# Neural-network predictions for real and hypothetical materials (not calculations)

We ran ML-r²SCAN on cubic BaZn₂In₄Ni₈Pt (No. 225) and found that its reflectivity at 650 nm is 58.9 %. When cubic La₇Al₃Ga₈Cu₄Sn₂ (No. 217) is calculated with ML-r²SCAN, the reflectivity at 650 nm is 57.4 %. We ran ML-r²SCAN on Sb5Zn2In (I4/mmm) and found that its reflectivity at 650 nm is 76.4 %. We ran ML-r²SCAN on monoclinic Sn₄Ag₅Au₂ (No. 10) and found that its reflectivity at 650 nm is 75.4 %. We ran ML-r²SCAN on La4Ag2N (I4/mmm) and found that its reflectivity at 650 nm is 51.3 %. When hexagonal V₂Be₃Zn (No. 194) is calculated with ML-r²SCAN, the reflectivity at 650 nm is 56.5 %. When monoclinic MgPd₈Te₂ (No. 12) is calculated with ML-r²SCAN, the reflectivity at 650 nm is 59.1 %. When Sr2CuBa7 (P-4m2) is calculated with ML-r²SCAN, the reflectivity at 650 nm is 63.3 %. When monoclinic Sc₆SbAs₃P₂ (No. 12) is calculated with ML-r²SCAN, the reflectivity at 650 nm is 42.1 %. We ran ML-r²SCAN on cubic InCr₂Te₄ (No. 227) and found that its reflectivity at 650 nm is 33.7 %. We ran ML-r²SCAN on tetragonal La₂Ag₂AsO₂S (No. 99) and found that its reflectivity at 650 nm is 12.8 %. We ran ML-r²SCAN on trigonal Ca₂CuIn (No. 164) and found that its reflectivity at 650 nm is 67.2 %.